Calculated results with some random noise added

{"formula": "polar orthorhombic HfO2", "case": "extra O atom between lattice sites adjacent to the F-on-O substitution", "xc": "approximate HSE06", "remark": "the host may rearrange around F_O–O_i(+2); the host may rearrange around O_i(+2)", "complex binding energy with E_F at the host's own trapped hole's level [eV]": -1.27}